ML-r²SCAN gives Hf3MnRu4 in P4/mmm an elastic constant (C33) of 352 GPa. ML-r²SCAN predicts that hexagonal Sn4GeC2S in P-6m2 has an elastic constant (C33) of 103 GPa. ML-r2SCAN+rVV10 gives triclinic In12H14CoN4O6 in P-1 an elastic constant (C33) of 102 GPa. ML-r²SCAN gives tetragonal Ti8MnCu3 in P4/mmm an elastic constant (C33) of 151 GPa. ML-r²SCAN gives monoclinic ZrSn(SiO4)2 in C2/m an elastic constant (C33) of 342 GPa. ML-r²SCAN gives orthorhombic Ca4PdGe3 in Cmmm an elastic constant (C33) of 93 GPa. ML-r²SCAN gives tetragonal Zr2PdIn in P4/mmm an elastic constant (C33) of 159 GPa. ML-r²SCAN predicts that ZrPt6Zn5 in Immm has an elastic constant (C33) of 269 GPa. ML-r²SCAN predicts that hexagonal ZrNbSc in P63/mmc has an elastic constant (C33) of 156 GPa. ML-r²SCAN gives tetragonal Ta3W4Mo in P4/mmm an elastic constant (C33) of 442 GPa. ML-r²SCAN gives orthorhombic Ti2CuGa3 in Fmmm an elastic constant (C33) of 227 GPa. ML-r2SCAN+rVV10 gives rhombohedral MgSbAs in R3m an elastic constant (C33) of 80 GPa.